{"compound": "(10-13)-oriented trigonal CdNa2O2 surface", "space_group": "P-3m1, #164", "method": "ML-DFT-r2SCAN", "surface energy [J/m²]": 0.60}
{"compound": "(10-2)-oriented monoclinic Y3B2As5 surface", "space_group": "C2, #5", "method": "ML-DFT-r2SCAN", "surface energy [J/m²]": 0.79}